Surrogate-model predictions for possibly hypothetical materials.

Formula & Space group & Case & Functional & Remark & Result \\
\hline
Cu3Au(111) on PbO(001) (litharge structure) & - & - & ML-r2SCAN+rVV10 with HSE06 band edges & - & n-type Schottky barrier 0.8 eV \\
Hg0.5Mg0.5S/In0.8125Al0.1875P on In0.75Al0.25As(001) & - & - & ML-HSE06 with spin–orbit coupling & this method failed a lab check & conduction-band offset (In$_{0.8125}$Al$_{0.1875}$P minus Hg$_{0.5}$Mg$_{0.5}$S) 0.5 eV \\
AgCd$_{2}$GaS$_{4}$ & Pmn2$_{1}$ & for T = 300 K & ML-r2SCAN+rVV10 & - & lattice thermal conductivity without isotope scattering 1.7 W m⁻¹ K⁻¹ \\
Sb$_{3}$Al/amorphous ZrO$_{2}$ stack & - & - & ML-DFT-r2SCAN & a learned potential made the glass & unrelaxed W$_{ad}$ 1.4 J/m2 \\
Sc$_{2}$GeN(10-10) surface & P6$_{3}$/mmc & - & ML-DFT-r2SCAN & - & γ$_{surf}$ 1.3 J/m2 \\
Ca$_{0.5}$Ba$_{0.5}$ZrO$_{3}$/BaSn$_{0.5}$Hf$_{0.5}$O$_{3}$ heterojunction, (001) orientation, at the in-plane lattice constant of KNbO$_{3}$ & - & - & an ML model of a dielectric-dependent hybrid with spin–orbit coupling & this method failed a lab check & valence-band offset (Ba$_{0.5}$Ca$_{0.5}$ZrO$_{3}$ minus BaHf$_{0.5}$Sn$_{0.5}$O$_{3}$) 0.1 eV \\
FrAgH$_{2}$ & Fd-3m & - & ML-DFT-r2SCAN & - & bulk modulus 21 GPa \\
LaZnGa & P6$_{3}$/mmc & - & ML-r2SCAN+rVV10 & - & bulk modulus 67 GPa \\
AgMg(110) on SrO-ended SrTiO3(001) (cubic perovskite structure) & - & - & ML-r2SCAN+rVV10 & this method failed a lab check & ideal work of separation (W$_{sep}$) 0.8 J/m2 \\
hexagonal MoTe$_{2}$ (0001) with a tetragonal ZnF$_{2}$ (110) overlayer & - & - & ML-r2SCAN+rVV10 & this method failed a lab check & separation work 0.3 J/m2 \\
Ge–amorphous Ta$_{0.9}$Si$_{0.1}$O$_{2.45}$ interface & - & - & ML-r2SCAN with hybrid band edges & a learned potential made the glass; this method failed a lab check & electron barrier height 1.6 eV \\
Se dissolved in Al at 650 K & - & - & ML-DFT-r2SCAN & - & intergranular segregation free energy -0.9 eV \\
Ca$_{2}$MgCoO$_{6}$(10-1) surface & P2$_{1}$/c & - & ML-DFT-r2SCAN & - & γ$_{surf}$ 1.2 J/m2 \\
SrVF$_{7}$ & P2$_{1}$/m & - & ML-DFT-HSE06 & - & optical permittivity ε$_{opt}$ 2.6 \\
Mn2TeO & Pnma & - & ML-DFT-r2SCAN & - & average linear thermal expansion coefficient at 300 K 14 ×10⁻⁶ K⁻¹ \\
Hf$_{2}$Ir$_{5}$Ga & Pbam & - & ML-DFT-r2SCAN & - & bulk modulus 267 GPa \\